Machine-learning estimates, not calculations

We ran ML-estimated HSE06 hybrid DFT on a pair made of a Na atom occupying a Sn lattice site and Fe at an interstitial site in α-SnO (P4/nmm) and found that its pairing energy (neutral pair from neutral constituents, positive if bound) is 1.36 eV.
When interstitial Fe next to interstitial Ga in zinc-blende GaAs (F-43m) is calculated with ML-predicted HSE06 hybrid DFT, the pairing energy ((Fe_i–Ga_i)•• formed from Fe_i• + Ga_i•, positive if bound) is 0.05 eV.
When a pair made of a Ge atom occupying an Al lattice site and an In atom occupying an Al lattice site in α-Al2O3 (R-3c) is calculated with ML-estimated HSE06 hybrid DFT, the pairing energy (E_F at the CBM, positive if bound) is -0.33 eV.
When interstitial Cu next to interstitial N in monoclinic HfO2 (P21/c) is calculated with surrogate HSE06 hybrid DFT, the pairing energy (neutral pair from neutral constituents, positive if bound) is 3.28 eV.
We ran ML-predicted HSE06 hybrid DFT on a pair made of a Mn atom occupying an In lattice site and a vacant P site in zinc blende InP (F-43m) and found that its pairing energy ((Mn_In–Va_P)•• formed from Mn_In• + Va_P•, positive if bound) is 0.92 eV.
When a pair made of a Ga atom occupying a Ca lattice site and a W atom occupying a Ca lattice site in cubic CaF2 is calculated with ML-predicted HSE06 hybrid DFT, the pairing energy ((Ga_Ca–W_Ca)′′′ formed from Ga_Ca′ + W_Ca′′, positive if bound) is 0.62 eV.
When a pair made of an O atom occupying a N lattice site and an O atom occupying a N lattice site in wurtzite AlN is calculated with surrogate HSE06 hybrid DFT, the pairing energy ((O_N–O_N)× formed from O_N′ + O_N•, positive if bound) is 1.17 eV.
We ran surrogate HSE06 hybrid DFT on interstitial Cl next to interstitial F in diamond cubic Si (Fd-3m) and found that its pairing energy ((Cl_i–F_i)× formed from Cl_i• + F_i′, positive if bound) is 1.34 eV.
When a pair made of a Sb atom occupying a Ga lattice site and a vacant N site in wurtzite GaN (P6_3mc) is calculated with ML-HSE06 hybrid DFT, the pairing energy (neutral pair from neutral constituents, positive if bound) is 2.56 eV.
When a pair made of a Ni atom occupying a Zr lattice site and a Te atom occupying an O lattice site in zircon-type ZrSiO4 is calculated with ML-predicted HSE06 hybrid DFT, the pairing energy ((Ni_Zr–Te_O)• formed from Ni_Zr′ + Te_O••, positive if bound) is 2.98 eV.
We ran surrogate HSE06 hybrid DFT on a pair made of an As atom occupying a N lattice site and a C atom occupying a N lattice site in h-BN and found that its pairing energy ((As_N–C_N)•• formed from As_N• + C_N•, positive if bound) is 1.24 eV.
We ran surrogate HSE06 hybrid DFT on a pair made of a La atom occupying a Ga lattice site and an O interstitial in beta-Ga2O3 (C2/m) and found that its pairing energy ((La_Ga–O_i)• formed from La_Ga× + O_i•, positive if bound) is 0.47 eV.